Estimates for ideal, clean interfaces

PtSn(10-11) (P63/mmc)/Ni5Ge3(110) (C2) was studied in ML-predicted r²SCAN+rVV10, where its work per unit area to separate the interface into two free surfaces equals 2.59 J m-2.

Within ML-predicted r²SCAN+rVV10, ScSi(001) (Cmcm)/ScTaO4(110) (P2/c) (remark: this method failed a lab check: work of separation) is found to have a work per unit area to separate the interface into two free surfaces of 1.41 J m-2.

FeRh(100) (Pm-3m)/HoAs(100) (Fm-3m) was studied in ML-predicted r²SCAN+rVV10, where its work per unit area to separate the interface into two free surfaces equals 3.12 J m-2.

Dy(10-11) (P63/mmc)/MoP(0001) (P-6m2) was studied in ML-predicted r²SCAN+rVV10, where its work per unit area to separate the interface into two free surfaces equals 3.93 J m-2.

Within ML-predicted r²SCAN+rVV10, Ni(111) in contact with rock salt-type NbN(110) (remark: this method has passed no lab check, and failed one on pairs that react) is found to have a reversible work per unit area to separate the interface into two free surfaces of 3.62 J m-2.

Within ML-predicted r²SCAN+rVV10, YIr2(111) (Fd-3m)/InTe(100) (Fm-3m) is found to have a work per unit area to separate the interface into two free surfaces of 2.55 J m-2.

Within ML-predicted r²SCAN+rVV10, IrO2(100) (P42/mnm)/Nb3Au(110) (Pm-3n) is found to have a work per unit area to separate the interface into two free surfaces of 5.84 J m-2.

Fd-3m ZrMo2(111) on Fm-3m K2S(111) was studied in ML-predicted r²SCAN+rVV10 (remark: this method failed a lab check: work of separation), where its work per unit area to separate the interface into two free surfaces equals 1.31 J m-2.